Y$_2$RaS$_4$ (Cc); ML-r2SCAN shifted to the HSE06 gap; refractive index at long wavelengths 2.36
NbVMnO$_6$ (Pbcn); ML-r2SCAN+U shifted to the HSE06 gap; refractive index at long wavelengths 2.45
GeSb$_2$Se$_4$ (R$\bar{3}$m); ML-r2SCAN+rVV10 shifted to the HSE06 gap; refractive index at long wavelengths 5.35
Na$_2$(CH$_3$)$_2$B$_{12}$H$_{12}$ (P$\bar{3}$m1); ML-r2SCAN+rVV10 shifted to the HSE06 gap; refractive index at long wavelengths 1.71
SnCdRb$_2$Cl$_6$ (R$\bar{3}$); ML-r2SCAN+rVV10 shifted to the HSE06 gap; refractive index at long wavelengths 1.89
C$_7$H$_{11}$Cl$_3$O (P2$_1$/m); ML-r2SCAN+rVV10 shifted to the HSE06 gap; refractive index at long wavelengths 1.63
WTiO$_4$ (P2$_1$/m); ML-r2SCAN shifted to the HSE06 gap; refractive index at long wavelengths 3.05
PrCeNa$_4$Fr$_2$Br$_{12}$ (R$\bar{3}$m); ML-r2SCAN+U shifted to the HSE06 gap; refractive index at long wavelengths 1.64
CuLaSrSe$_2$S (Cmcm); ML-r2SCAN shifted to the HSE06 gap + spin-orbit coupling; refractive index at long wavelengths 2.54
W$_2$Na$_2$O$_7$ (Cmc2$_1$); ML-r2SCAN shifted to the HSE06 gap; refractive index at long wavelengths 2.11
NiTiNdLaO$_6$ (Ia$\bar{3}$); ML-r2SCAN+U shifted to the HSE06 gap; refractive index at long wavelengths 2.19
C10H8Cl4N2Cd (P-1); ML-r2SCAN+rVV10 shifted to the HSE06 gap; refractive index at long wavelengths 1.82
ZnSrCl$_4$ (Pnna); ML-r2SCAN+rVV10 shifted to the HSE06 gap; refractive index at long wavelengths 1.72
C$_{27}$H$_{27}$NO$_4$ (P1); ML-r2SCAN+rVV10 shifted to the HSE06 gap; refractive index at long wavelengths 1.74
Rb2GdGaSn4O12 (C2/c); ML-r2SCAN shifted to the HSE06 gap; refractive index at long wavelengths 1.82
SmH$_6$S$_9$Br$_3$O$_2$ (Pmm2); ML-r2SCAN+rVV10 shifted to the HSE06 gap; refractive index at long wavelengths 2.07